{"compound": "amorphous Si0.48B0.38Sr0.14O1.67", "method": "ML-r2SCAN", "remark": "a learned potential made the glass", "static dielectric constant": 5.23}
{"compound": "amorphous Ta0.76Ge0.2Nb0.04O2.4", "method": "ML-r2SCAN", "remark": "a learned potential made the glass", "static dielectric constant": 15.8}
{"compound": "amorphous aluminum silicon oxynitride (Si/(Al+Si) = 0.46, N/(N+O) = 0.18)", "method": "ML-r2SCAN", "remark": "a learned potential made the glass", "static dielectric constant": 7.07}
{"compound": "amorphous B0.42W0.38Al0.2O2.07", "method": "ML-r2SCAN", "remark": "a learned potential made the glass", "static dielectric constant": 6.21}
{"compound": "amorphous magnesium silicon oxynitride (Si/(Mg+Si) = 0.25, N/(N+O) = 0.08)", "method": "ML-r2SCAN", "remark": "a learned potential made the glass", "static dielectric constant": 9.1}
{"compound": "amorphous La0.66Ga0.34O1.5", "method": "ML-r2SCAN", "remark": "a learned potential made the glass", "static dielectric constant": 21.2}
{"compound": "amorphous Te0.88Sn0.12", "method": "ML-r2SCAN", "remark": "a learned potential made the glass", "static dielectric constant": 41.8}
{"compound": "amorphous La0.65P0.35O1.85", "method": "ML-r2SCAN", "remark": "a learned potential made the glass", "static dielectric constant": 16.9}
{"compound": "amorphous silicon aluminum boron lanthanum oxynitride (Al/(Si+Al+B+La) = 0.29, B/(Si+Al+B+La) = 0.29, La/(Si+Al+B+La) = 0.11, N/(N+O) = 0.21)", "method": "ML-r2SCAN", "remark": "a learned potential made the glass", "static dielectric constant": 8.1}
{"compound": "amorphous Ga0.94Ta0.06O1.56", "method": "ML-r2SCAN", "remark": "a learned potential made the glass", "static dielectric constant": 11.7}
{"compound": "amorphous Al21Se60S19", "method": "ML-r2SCAN", "remark": "a learned potential made the glass", "static dielectric constant": 8.6}
{"compound": "amorphous Si82Ca13Mg5 oxynitride with 47% N", "method": "ML-r2SCAN", "remark": "a learned potential made the glass", "static dielectric constant": 7.8}
{"compound": "amorphous Sn0.5Te0.27Ti0.23O2", "method": "ML-r2SCAN", "remark": "a learned potential made the glass", "static dielectric constant": 17.5}
{"compound": "amorphous Te-Al (25 at.% Al, balance Te)", "method": "ML-r2SCAN", "remark": "a learned potential made the glass", "static dielectric constant": 18.6}
{"compound": "amorphous Si78Al22 oxynitride with 59% N", "method": "ML-r2SCAN", "remark": "a learned potential made the glass", "static dielectric constant": 7.6}
{"compound": "amorphous Nb0.42Ge0.33Ti0.25O2.21", "method": "ML-r2SCAN", "remark": "a learned potential made the glass", "static dielectric constant": 15.6}